formula & space group & system & method & remark & result \\
\hline
bilayer Ta$_{2}$NiS$_{6}$ & - & - & ML-r2SCAN+rVV10 & this method failed a lab check & reversible work of separation per unit interface area 0.33 J/m2 \\
LaMo$_{6}$Te$_{8}$ & R-3 & - & ML-r2SCAN+rVV10 & - & predicted E$_{gap}$ 0.0 eV \\
BiNiAl$_{9}$ & P6$_{3}$/mmc & - & ML-DFT (r2SCAN) & - & elastic shear modulus 31 GPa \\
CuSrO$_{2}$(100) surface & P1 & from the bulk band edges & ML-hybrid DFT (HSE06) & - & ionization potential 4.7 eV \\